At the ML-r²SCAN level, monoclinic P8RbS42Sc13Ti6 (P2_1) shows a Tr(κ_L)/3 of the isotopically pure material at 300 K (BTE, r2SCAN functional) of 1.31 W/(m K).

According to ML-r²SCAN, Ca4ZnSe5 (R3m) has a Tr(κ_L)/3 of the isotopically pure material at 300 K (BTE, r2SCAN functional) of 2.83 W/(m K).